Estimates, from a fitted model

# ML-estimated energy gap [eV]
Na$_{11}$Be$_{2}$Sb$_{5}$ is 1.3
C$_{0.75}$N$_{0.25}$ is 2.8
Rb$_{2}$IrO$_{3}$ is 0.54
Zn$_{2}$P$_{1.6}$As$_{0.4}$O$_{7}$ is 5.3
CsLuTe$_{2}$ (space group R$\bar{3}$m) is 2.5
Ti$_{0.95}$Zn$_{0.05}$O$_{2}$ is 3.3
Cu$_{3}$Mg$_{2}$In$_{3}$S$_{8}$ (space group F$\bar{4}$3m) is 2.0
CsErI$_{3}$ is 1.4
Mg$_{0.25}$Ca$_{0.75}$F$_{2}$ is 11.3
K$_{2}$HfCl$_{6}$ (space group C2/m) is 5.1
CoB$_{2}$IO$_{4}$ is 3.3
InGaCdSe4 (space group I-4) is 2.1
Cs$_{3}$HLa$_{2}$S$_{5}$ is 3.3
Sb$_{2}$S$_{0.29}$Se$_{2.71}$ is 1.2
CsRb$_{6}$VW$_{4}$O$_{18}$ is 3.4
TbIn₂.₅₅Bi₀.₄₅S₆ is 1.4
OsF$_{4}$ is 1.5
Er$_{0.9}$In$_{2.1}$Mg$_{0.5}$SiS$_{7}$ is 2.7
AgYSiS3.6Se0.4 is 2.9
Eu$_{3}$ScV$_{2}$O$_{11}$ is 3.1
NdAsS$_{3}$ is 2.0
ZnSbO$_{2}$Br is 3.4
Al$_{0.8}$Sn$_{0.2}$Sb is 1.1
La1.6Ti0.4O2.28N0.66 (space group Imma) is 2.2
K2TiAg2S4 is 2.3
P$_{5}$O$_{2}$ is 2.1
MnGa$_{2}$PbSe$_{5}$ is 1.9
LiLuO$_{2}$ is 6.2
Ca$_{0.95}$Mg$_{0.05}$O is 6.9
K4Nd2Ti3C2O14 is 3.6
Pr$_{0.95}$Nd$_{0.05}$ScO$_{3}$ is 5.6
F$_{1.15}$O$_{1.85}$Ti is 3.3